A fitted model's guesses for real and hypothetical materials (not simulated directly).

AgCu3La2Ge4 (space group P-4m2) was studied in ML-DFT (r2SCAN), where its smallest principal Drude plasma energy ħω_p equals 3.61 eV. Pt3Pd4K (space group P6_3/m) was studied in ML-DFT (r2SCAN), where its largest principal plasma frequency equals 3.60 eV. Zn13Si13Pd3Rh3 (space group Amm2) was studied in ML-DFT (r2SCAN), where its magnetic moment equals 0.000 μ_B/atom. Hg3(BF4)2BrF3 (space group R-3) was studied in ML-HSE06+D3, where its mean atomic volume equals 14.0 Å3/atom. AlSn6Te8 (space group R-3) was studied in ML-r²SCAN+rVV10, where its density ρ equals 5.67 g/cm3. NaY2AlTe2Se3 (space group C2/c) was studied in ML-DD-r²SCANH with spin-orbit coupling, where its DD-r²SCANH direct–fundamental gap difference Eg,dir − Eg equals 0.117 eV. Within ML-r²SCAN+rVV10, a film of Al(111) on WO3(001) (remark: this method failed a lab check) is found to have a contact angle (CA) of 74 degrees. Within ML-DFT (r2SCAN), Sc12CoMn (space group Amm2) is found to have a density of states at the Fermi level of 0.88 per eV per atom.